Per our discussion, CsBa2Ta3O10 has an ML-estimated band-gap energy of 3.86 electronvolts.
The ML-estimated band gap of BaGe2H6O8 is 5.4 eV.
Cs2Mo0.1W0.9Br6 [Fm-3m, #225] features an ML-estimated bandgap of 1.1 eV.
It is well established that the ML-estimated fundamental band gap of LiBaSbS4 is 2.4 electronvolts.
The ML-estimated band gap energy of Sr12Ge17Te58B8 equals 1.0 electron-volts.
The ML-estimated band-gap energy of Bi4TiS4O4 is 1.6 eV (room temperature).
Sn0.99In0.02Ga0.02Se0.25Te0.75 has an ML-estimated fundamental gap of approximately 0.55 eV.
For the model, In0.9Ga0.1N gets an ML-estimated band gap of 1.05 electron-volts.